# Neural-network predictions for possibly hypothetical materials (not calculations)

| Compound | Space group | Case | Method | Result |
|---|---|---|---|---|
| perovskite RhDyO3 | - | T/K = 300 | ML-r2SCAN+U | κL (isotopically pure) 6 W m-1 K-1 |
| rhombohedral Ga3PdLi3O8 | R-3m, no. 166 | - | ML-DFT (r2SCAN) | mean κ_lat at room temperature with no phonon–isotope scattering (r2SCAN phonon BTE) 6 W m-1 K-1 |
| BiAlO3 | Pna21 | temperature: 300 | ML-DFT (r2SCAN) | mean κ_lat at room temperature with no phonon–isotope scattering (r2SCAN phonon BTE) 2.6 W m-1 K-1 |
| rhombohedral SnY3K3S8 | R-3m, no. 166 | temperature: 300 | ML-DFT (r2SCAN) | mean κ_lat at room temperature with no phonon–isotope scattering (r2SCAN phonon BTE) 2.6 W m-1 K-1 |
| orthorhombic HfC2N4 | Pnnm, no. 58 | T/K = 300 | ML-DFT (r2SCAN) | κL (isotopically pure) 2.2 W m-1 K-1 |
| tetragonal Ge4O5N2 | I4cm, no. 108 | - | ML-DFT (r2SCAN) | mean κ_lat at room temperature with no phonon–isotope scattering (r2SCAN phonon BTE) 7 W m-1 K-1 |
| cubic La2BaS4 | Fd-3m, no. 227 | T/K = 300 | ML-DFT (r2SCAN) | κL (isotopically pure) 3 W m-1 K-1 |
| trigonal RaCe2O5 | P-3, no. 147 | - | ML-DFT (r2SCAN) | mean κ_lat at room temperature with no phonon–isotope scattering (r2SCAN phonon BTE) 3.2 W m-1 K-1 |
| tetragonal SnAg2Tl2BeTe7 | I-4, no. 82 | T/K = 300 | ML-r2SCAN+rVV10 | κL (isotopically pure) 1.0 W m-1 K-1 |
| monoclinic TlSbP2S6 | P2_1, no. 4 | temperature: 300 | ML-r2SCAN+rVV10 | mean κ_lat at room temperature with no phonon–isotope scattering (r2SCAN phonon BTE) 0.5 W m-1 K-1 |
| monoclinic NbAlCa2O6 | P2_1/c, no. 14 | T/K = 300 | ML-DFT (r2SCAN) | κL (isotopically pure) 7 W m-1 K-1 |
| tetragonal HoNaF4 | I4_1/a, no. 88 | - | ML-DFT (r2SCAN) | mean κ_lat at room temperature with no phonon–isotope scattering (r2SCAN phonon BTE) 2.4 W m-1 K-1 |
| AgHgAsS3 | Cc | at 300 K | ML-DFT (r2SCAN) | κL (isotopically pure) 0.4 W m-1 K-1 |
| orthorhombic FeMg14SrS16 | Pmmm, no. 47 | T/K = 300 | ML-r2SCAN+U | κL (isotopically pure) 3 W m-1 K-1 |
| rhombohedral BiSbSe3 | R3m, no. 160 | T/K = 300 | ML-r2SCAN+rVV10 | κL (isotopically pure) 1.4 W m-1 K-1 |
| cubic ordered K0.5Li1.5P | F-43m, no. 216 | - | ML-r2SCAN+rVV10 | mean κ_lat at room temperature with no phonon–isotope scattering (r2SCAN phonon BTE) 2.6 W m-1 K-1 |
| triclinic CsSr2K5Si8 | P1, no. 1 | - | ML-DFT (r2SCAN) | mean κ_lat at room temperature with no phonon–isotope scattering (r2SCAN phonon BTE) 0.4 W m-1 K-1 |
| rhombohedral CrScO3 | R3c, no. 161 | T/K = 300 | ML-DFT (r2SCAN) | κL (isotopically pure) 22 W m-1 K-1 |
| hexagonal GaTlSi3O8 | P6_3mc, no. 186 | T/K = 300 | ML-DFT (r2SCAN) | κL (isotopically pure) 1.7 W m-1 K-1 |
| monoclinic Ra2RbSi2P19 | P2_1, no. 4 | temperature: 300 | ML-r2SCAN+rVV10 | mean κ_lat at room temperature with no phonon–isotope scattering (r2SCAN phonon BTE) 0.7 W m-1 K-1 |
| orthorhombic Ga3Lu2O6N | Pmma, no. 51 | - | ML-DFT (r2SCAN) | mean κ_lat at room temperature with no phonon–isotope scattering (r2SCAN phonon BTE) 11 W m-1 K-1 |
| Co2O(PO4) | F-43m | at 300 K | ML-r2SCAN+U | κL (isotopically pure) 5 W m-1 K-1 |
| monoclinic Au2O3 | P2_1/c, no. 14 | T/K = 300 | ML-DFT (r2SCAN) | κL (isotopically pure) 25 W m-1 K-1 |
| trigonal SnDySbO6 | P312, no. 149 | T/K = 300 | ML-DFT (r2SCAN) | κL (isotopically pure) 13 W m-1 K-1 |